At the ML-HSE06+SOC level, the junction between Al0.9375In0.0625N and GaN, strained to ZnO (0001) (remark: this method failed a lab check) shows a band offset CBM(GaN) − CBM(In0.0625Al0.9375N) of -0.97 eV.
At the ML-HSE06+SOC level, GaN/In0.0625Al0.9375N on ZnO(0001) (remark: this method failed a lab check) shows a band offset CBM(In0.0625Al0.9375N) − CBM(GaN) of 0.98 eV.
According to ML-HSE06+SOC, the junction between Cd0.5625Mg0.4375S0.375Se0.625 and Al0.0625In0.9375P, strained to GaAs (001) (remark: this method failed a lab check) has a band offset CBM(In0.9375Al0.0625P) − CBM(Cd0.5625Mg0.4375S0.375Se0.625) of 0.09 eV.
According to ML-HSE06+SOC, the junction between In0.625Ga0.375As0.9375P0.0625 and GaSb, strained to GaSb (110) (remark: this method failed a lab check) has a band offset CBM(GaSb) − CBM(In0.625Ga0.375As0.9375P0.0625) of 1.01 eV.